Surrogate-model predictions

estimated HSE06 predicts that the Si_Al-Ti_Al complex in θ-Al2O3 (remark: shallow levels aren't counted) has a thermodynamic charge transition level (+1/0) from the valence band of 5.15 eV.
estimated HSE06 gives Li on Zn's site next to interstitial Cr in zincite (ZnO) (remark: shallow levels aren't counted) a position of the +2/+1 level above the VBM of 1.17 eV.
estimated HSE06 predicts that In on Si's site next to a vacancy of Si in zinc-blende SiGe (an ordered alloy) (remark: shallow levels aren't counted) has a thermodynamic -1/-2 level above the valence band of 0.66 eV.
estimated HSE06 gives a complex of W on the Hf site and W in place of one Hf atom in polar orthorhombic HfO2 (remark: shallow levels aren't counted) a location of ε(-1/-2) above the valence band edge of 4.82 eV.
ML-HSE06 predicts that an interstitial F atom adjacent to F at an interstitial site in beta-Ga2O3 [C2/m] (remark: shallow levels aren't counted) has a E(+1/0) − E_VBM of 0.57 eV.
ML-HSE06 predicts that Ga on Si's site next to Li on Si's site in beta-Si3N4 (remark: shallow levels aren't counted) has a transition level above valence band (-2/-3) of 2.46 eV.
surrogate HSE06 gives As replacing a Ge atom next to a Na interstitial in germanium (remark: shallow levels aren't counted) a transition level above valence band (+2/0) of 0.54 eV.
ML-predicted HSE06 predicts that substitutional Nb on the Al sublattice beside an As atom occupying a N site in wurtzite AlN (remark: shallow levels aren't counted) has a thermodynamic charge transition level (+2/+1) from the valence band of 2.96 eV.
ML-estimated HSE06 gives a nearest-neighbor pair of yttrium in place of one silicon atom and a carbon atom occupying an oxygen site in α-quartz SiO2 (remark: shallow levels aren't counted) a position of the -1/-2 level above the VBM of 5.83 eV.
ML-HSE06 hybrid DFT gives a Ca substitutional on Y neighboring the vanadium interstitial in cubic yttria (remark: shallow levels aren't counted) a (−/0) defect level above the top of the valence band of 4.84 eV.
ML-predicted HSE06 gives a complex of O on the Zr site and interstitial Cu in Hf0.5Zr0.5O2 in hafnia's polar orthorhombic form, with Hf and Zr in alternate (001) planes (remark: shallow levels aren't counted) a E(+1/0) − E_VBM of 2.86 eV.
ML-predicted HSE06 predicts that the first-neighbour pair formed by Hf occupying one Ga site and C at a site normally held by Ga in wurtzite GaN (remark: shallow levels aren't counted) has a +1/0 level, VBM-referenced of 3.02 eV.